Task: estimate the ML-r2SCAN+rVV10 result for Ge10Te5Se3O2 (F-43c, #219) (temperature: 300).
Answer: direction-averaged phonon thermal conductivity of the isotopically pure crystal at 300 K from the Boltzmann transport equation with r2SCAN 1.01 W m-1 K-1

Task: estimate the ML-r²SCAN result for NpTlCu2Ni4S7 (P2/m).
Answer: predicted electronic band gap 0.00 eV

Task: estimate the ML-r2SCAN+rVV10 result for the 1L InSe/AuAl2(111) interface.
Answer: unrelaxed interfacial cleavage energy 0.50 J/m^2

Task: estimate the ML-r2SCAN+rVV10 result for glassy HfAlTiON (26.8 at.% Hf, 6.3 at.% Al, 6.3 at.% Ti, 30.3 at.% O and 30.3 at.% N) (remark: a learned potential made the glass).
Answer: formation energy -2.59 eV per atom

Q: What does ML-r2SCAN+U give for CoCuRbO2 (P2/c, #13)?
A: The G is 14.0 GPa.

Q: What does ML-r2SCAN with HSE06's shift give for amorphous Al47Si29Ge24 oxide (remark: a learned potential made the glass; this method failed a lab check)?
A: The predicted optical band gap (Tauc) is 5.09 eV.

Task: estimate the ML-r2SCAN+rVV10 result for F-43m ZnSe(110) on P63/mmc MoTe2(0001) (remark: this method failed a lab check).
Answer: work of separation 0.25 J/m^2

Task: estimate the ML-r²SCAN result for In2Ge2O8 (R3, #146).
Answer: predicted electronic band gap 1.71 eV

Q: What does ML-r2SCAN+rVV10 give for the (112) surface plane of PdBa3As (P21/c, #14)?
A: The work function is 2.30 eV.

Q: What does ML-BEEF-vdW, on RPBE's structures give for the (120) surface plane of AgHf2Cl3 (P42/m, #84)?
A: The BEEF-vdW nitrogen adsorption energy E_ads is -1.08 eV.

Q: What does ML-r2SCAN+rVV10 with HSE06 band edges give for the Pnnm Bi2O2S(021)/Fd-3m MgAl2O4(110) interface?
A: The valence-band edge of Bi2O2S above that of MgAl2O4 is 1.96 eV.

Q: What does ML-r²SCAN give for the (0001) surface plane of IrPdCaO6 (P-31c, #163)?
A: The surface energy γ is 0.75 J/m^2.